| Crystal | Symmetry | Method | Result |
|---|---|---|---|
| ordered Mo0.8W0.2Ru | P-6 | ML-DFT (r2SCAN) | E-modulus 335 GPa |
| Cs5Ag2PO4 | P-42m | ML-DFT (r2SCAN) | density ρ 4.50 g/cm^3 |
| CaGa2(NH2)8 | R-3c | ML-r2SCAN+rVV10 | energy separation to the next conduction band 1.31 eV |
| Ag2LuGaTe4 | I-4 | ML-r2SCAN+rVV10 and r2SCAN | valence-band Fröhlich constant 0.56 |